Surrogate-model predictions

- Fm-3m Co2MnSi(110) on Fm-3m Ac(100): ML-r2SCAN+rVV10 work of separation 2.57 J/m²
- tetragonal Mo$_{3}$B$_{2}$(201)/orthorhombic FeSe$_{2}$(101): ML-r2SCAN+rVV10 (remark: this method failed a lab check: work of separation) work of separation 2.07 J/m²
- trigonal Ti$_{3}$O(0001)/cubic K$_{2}$O(111): ML-r2SCAN+rVV10 (remark: this method failed a lab check: work of separation) work of separation 0.6 J/m²
- cubic Mo$_{3}$Ga(110)/cubic Nb$_{3}$Pt(110): ML-r2SCAN+rVV10 work of separation 6.26 J/m²
- Pt(001)–WSi$_{2}$(110) interface: ML-r2SCAN+rVV10 (remark: this method has passed no lab check, and failed one on pairs that react) work of separation 4.81 J/m²
- tetragonal AgAuF$_{4}$(100)/cubic SrTiO$_{3}$(100): ML-r2SCAN+rVV10 work of separation 1.04 J/m²
- Be(0001) on ZrN(110) (rock salt structure): ML-r2SCAN+rVV10 (remark: this method has passed no lab check, and failed one on pairs that react) work of separation 2.73 J/m²
- hexagonal Zr$_{5}$Ge$_{3}$(10$\bar{1}$0)/orthorhombic Bi$_{2}$SiO$_{5}$(100): ML-r2SCAN+rVV10 (remark: this method failed a lab check: work of separation) work of separation 4.16 J/m²
- orthorhombic Y$_{4}$C$_{5}$(010)/cubic V$_{3}$Si(110): ML-r2SCAN+rVV10 work of separation 4.32 J/m²
- hexagonal LiPd(10$\bar{1}$1)/orthorhombic K$_{2}$PtS$_{2}$(011): ML-r2SCAN+rVV10 (remark: this method failed a lab check: work of separation) work of separation 0.75 J/m²
- hexagonal MoC(10$\bar{1}$0)/triclinic HfZrO$_{4}$(110) [baddeleyite (110)]: ML-r2SCAN+rVV10 (remark: this method failed a lab check: work of separation) work of separation 1.41 J/m²
- tetragonal Y$_{2}$BiO$_{2}$(001)/trigonal SrSb$_{2}$O$_{6}$(10$\bar{1}$2): ML-r2SCAN+rVV10 (remark: this method failed a lab check: work of separation) work of separation 3.44 J/m²
- hexagonal Zr(0001)/orthorhombic KAs(010): ML-r2SCAN+rVV10 (remark: this method failed a lab check: work of separation) work of separation 1.01 J/m²
- cubic PtSn$_{2}$(110)/γ-AgI(110): ML-r2SCAN+rVV10 (remark: this method failed a lab check: work of separation) work of separation 0.64 J/m²
- cubic Ir$_{3}$Ge$_{7}$(100)/Cu3Au-type PaIr$_{3}$(100): ML-r2SCAN+rVV10 work of separation 4.05 J/m²
- I4/mcm Ta2B(001) on F-43m CdS(100): ML-r2SCAN+rVV10 (remark: this method failed a lab check: work of separation) work of separation 3.11 J/m²
- Ce(111) on B-ended VB2(0001) (aluminium diboride structure): ML-r2SCAN+rVV10 (remark: this method has passed no lab check, and failed one on pairs that react) work of separation 4.48 J/m²
- cubic Ni$_{3}$Ge(111)/trigonal MgBe$_{2}$N$_{2}$(0001): ML-r2SCAN+rVV10 (remark: this method failed a lab check: work of separation) work of separation 1.29 J/m²
- orthorhombic LaRh(010)/cubic RuAl(100): ML-r2SCAN+rVV10 work of separation 3.16 J/m²
- hexagonal Nb$_{4}$AlC$_{3}$(0001)/cubic CoSi(111): ML-r2SCAN+rVV10 work of separation 4.82 J/m²
- tetragonal MoSi$_{2}$(001)/hexagonal Ti(10$\bar{1}$0): ML-r2SCAN+rVV10 work of separation 4.67 J/m²
- tetragonal Ta$_{2}$Ni(211)/cubic Ca(110): ML-r2SCAN+rVV10 work of separation 2.16 J/m²
- A15 Nb$_{3}$Au(111)/cubic Rb$_{2}$TeCl$_{6}$(111): ML-r2SCAN+rVV10 (remark: this method failed a lab check: work of separation) work of separation 1.71 J/m²
- tetragonal TaP(001)/α-Pt$_{2}$Si(100): ML-r2SCAN+rVV10 work of separation 4.4 J/m²